* AsBiSe$_{2}$Te in R3m, rhombohedral, V$_{\mathrm{Se}}$ (q = 0), Se-rich: ML-DFT-r2SCAN E$_{form}$ 1.64 eV
* LaScS in P4/nmm, neutral La vacancy, La-rich: ML-DFT-r2SCAN E$_{form}$ 1.91 eV